{"compound": "Sr4RaBaS6", "space_group": "Cmce, #64", "system": "at a temperature of 300 K", "method": "ML-r2SCAN+rVV10", "isotopically pure lattice thermal conductivity [W/(m K)]": 3.9}
{"compound": "In2GeSe", "space_group": "I-42d, #122", "method": "ML-DFT (r2SCAN)", "mean lattice thermal conductivity with one isotope of each element at 300 K by the Boltzmann equation in r2SCAN [W/(m K)]": 6.4}
{"compound": "NaAsN2", "space_group": "I-42d", "system": "at 300 K", "method": "ML-DFT (r2SCAN)", "isotopically pure lattice thermal conductivity [W/(m K)]": 15.5}
{"compound": "AlLu3SrSiO9", "space_group": "P21/c, #14", "system": "temperature: 300", "method": "ML-DFT (r2SCAN)", "mean lattice thermal conductivity with one isotope of each element at 300 K by the Boltzmann equation in r2SCAN [W/(m K)]": 1.72}
{"compound": "alpha-terbium disilicate", "system": "at a temperature of 300 K", "method": "ML-DFT (r2SCAN)", "isotopically pure lattice thermal conductivity [W/(m K)]": 1.82}
{"compound": "BeGa4P4Te", "space_group": "R3m", "system": "at 300 K", "method": "ML-DFT (r2SCAN)", "isotopically pure lattice thermal conductivity [W/(m K)]": 38}
{"compound": "ZnCdSeS", "space_group": "R3m, #160", "system": "at a temperature of 300 K", "method": "ML-DFT (r2SCAN)", "isotopically pure lattice thermal conductivity [W/(m K)]": 8.6}
{"compound": "ZnAgLaTe3", "space_group": "P21/m, #11", "system": "at a temperature of 300 K", "method": "ML-r2SCAN+rVV10", "isotopically pure lattice thermal conductivity [W/(m K)]": 0.97}
{"compound": "Zn7K4Ge6P10", "space_group": "R3m, #160", "method": "ML-DFT (r2SCAN)", "mean lattice thermal conductivity with one isotope of each element at 300 K by the Boltzmann equation in r2SCAN [W/(m K)]": 2.15}
{"compound": "GaBO3", "space_group": "R3c", "system": "temperature: 300", "method": "ML-DFT (r2SCAN)", "mean lattice thermal conductivity with one isotope of each element at 300 K by the Boltzmann equation in r2SCAN [W/(m K)]": 14.4}
{"compound": "RuAlBa2O6", "space_group": "R-3m, #166", "system": "at a temperature of 300 K", "method": "ML-DFT (r2SCAN)", "isotopically pure lattice thermal conductivity [W/(m K)]": 4.8}
{"compound": "TiTa2SrO8", "space_group": "Cc, #9", "system": "at a temperature of 300 K", "method": "ML-DFT (r2SCAN)", "isotopically pure lattice thermal conductivity [W/(m K)]": 2.25}
{"compound": "Ag3Ga2InZn6Te12", "space_group": "I-42m, #121", "method": "ML-DFT (r2SCAN)", "mean lattice thermal conductivity with one isotope of each element at 300 K by the Boltzmann equation in r2SCAN [W/(m K)]": 2.96}
{"compound": "NbPdAgO4", "space_group": "Ama2, #40", "system": "at a temperature of 300 K", "method": "ML-DFT (r2SCAN)", "isotopically pure lattice thermal conductivity [W/(m K)]": 2.74}
{"compound": "In2Cr3O12", "space_group": "P4122", "system": "at 300 K", "method": "ML-DFT (r2SCAN)", "isotopically pure lattice thermal conductivity [W/(m K)]": 0.93}
{"compound": "Zn2SrN2", "space_group": "P1, #1", "system": "temperature: 300", "method": "ML-DFT (r2SCAN)", "mean lattice thermal conductivity with one isotope of each element at 300 K by the Boltzmann equation in r2SCAN [W/(m K)]": 4.2}